Estimates, from a fitted model

# ML-estimated band gap [eV]; ML-estimated formation enthalpy [eV/atom]; ML-estimated bulk modulus [GPa]; ML-estimated melting temperature [kelvin]; ML-estimated elastic modulus [gigapascals]
Ga0.68In0.32As0.57P0.43 1.6 -0.42 75 1278 100
CaCu2GeS4 2.5 -0.91 68 1223 67
Sc0.6Ga0.4Cu3Se3 0.9 -0.64 72 1306 73
In0.99Ga0.01P 1.4 -0.36 69 1287 90
Cd2GeTeSe2 1.4 -0.45 38.1 980 43
Sb1.6Pm0.4O3 3.0 -1.97 48.4 1171 67
Y2ScFeO6 2.4 -3.36 172 2152 200
Tl2CdSiO4 3.1 -1.76 46.9 1086 49
MgAsTeS2 1.8 -0.67 31.9 915 45